# Predictions of a model fitted to DFT for possibly hypothetical materials (not simulated directly)

Calculations on ScNi2Ga deposited on Si(111) with ML-r2SCAN yield a specific interfacial energy of -0.3 J/m2.
With ML-r2SCAN, we obtain for Zn2Ga3Al6 (R-3m, #166) a formation energy per atom of 0.1 eV per atom.
Calculations on Ba4NiSn3 (Pmm2, #25) with ML-r2SCAN yield a plasma frequency of 1.7 eV.
With ML-r2SCAN, we obtain for Zn2In2FeVO9 (Cmcm) a G of 57 GPa.
Calculations on Se on P's site in HgP2 (P43212) (in the growth that favours it most) with ML-r²SCAN with HSE06 band edges (remark: further charges may be stable) yield an energy of defect formation with the Fermi level at the gap centre of 1.0 eV.
With ML-r2SCAN, we obtain for TiTaV2O9I (P4/n, #85) a r2SCAN high-frequency relative permittivity of 5.3.
Calculations on a-(HfO2)0.601(La2O3)0.245(Al2O3)0.154 with ML-r²SCAN+rVV10 (remark: a learned potential made the glass) yield a density of 7.1 g/cm3.
With ML-HSE06 + spin-orbit coupling, we obtain for AlP/In0.8125Ga0.1875As0.75P0.25 on InP(001) (remark: this method failed a lab check) a ΔEc (In0.8125Ga0.1875As0.75P0.25 relative to AlP) of -0.3 eV.
With ML-r2SCAN, we obtain for amorphous W78B22 (remark: a learned potential made the glass) an energy of formation from the elements of 0.2 eV per atom.
With ML-r2SCAN, we obtain for amorphous Ga53La37Zn10 oxide (remark: a learned potential made the glass) a static k value of 17.
With ML-r²SCAN+rVV10 with HSE06 band edges, we obtain for a nitrogen atom occupying a selenium lattice site in Ag2CdGeTe2Se2 (C2, #5) (under the most favorable growth conditions for the defect) (remark: further charges may be stable) an energy of defect formation with the Fermi level at the gap centre of 2.9 eV.
Calculations on TiCu6Al6 (Immm) with ML-r2SCAN yield a plasma frequency of 4.3 eV.